# Neural-network predictions for possibly hypothetical materials

ML-r²SCAN+rVV10 run on Al–Lu–O glass (26.4 at.% Al, 13.6 at.% Lu and 60 at.% O) (remark: a learned potential made the glass) finished: formation energy = -3.43 eV/atom
ML-r2SCAN run on Li3BS3 in C2/c, #15 (remark: without LO-TO splitting) finished: top optical phonon = 853 cm⁻¹